Estimates, from a fitted model

Each compound, then its ML-estimated Debye temperature [kelvin]
intermetallic Ta$_2$V$_{3.23}$Sn$_{0.77}$ is 330
TmSn4Sb12 (Im-3) is 200
calcium ytterbium oxide (CaYbO$_3$) is 430
intermetallic Hf$_5$Pt$_2$Sn$_4$ is 260
Ba$_2$TmI$_3$O$_6$ is 210
intermetallic Al$_3$Sc$_{0.85}$Y$_{0.15}$ is 560
CaTe2As4 is 210
Cr$_4$SiTe$_4$ is 210
Zn$_3$Ga$_2$Ge$_6$O$_{18}$ is 460
Re$_2$Cl$_5$Se$_4$ is 160
strontium copper iridium oxide (SrCu$_3$Ir$_4$O$_{12}$) is 390
Y3Ni13Ge0.12B1.88 is 420
intermetallic HfTiPt is 280
Mn7Ta3 is 370
SrBPt$_3$ is 250
Na2CdSb(SH)S3 is 200
Co$_{0.33}$Ge$_{1.67}$LaPd$_2$ is 280
neodymium zirconium selenide (Nd$_2$Zr$_2$Se$_7$) is 240
F$_8$La$_2$Zn is 340
intermetallic LuCoSn$_5$ is 240
magnesium rhenium oxide (Mg$_2$Re$_2$O$_7$) is 540
intermetallic YSn$_6$W$_6$ is 340
praseodymium nickel arsenide (Pr$_3$Ni$_6$As$_5$) is 320
Ru5PB2 is 410
cadmium titanium nickel arsenide (CdTiNi$_2$As$_2$) (F$\bar{4}$3m) is 300
La1.83Ba0.17NiO4 (I4/mmm) is 390
YAs$_{12}$Ru$_4$ is 360
intermetallic GdZn$_{0.91}$Fe$_{0.09}$ is 230
intermetallic Pd$_3$In$_2$ is 240
intermetallic Re$_7$Mn$_3$ is 390
P$_2$CuS$_6$ (P2$_1$/c) is 230
AlSi$_5$Te$_2$ is 290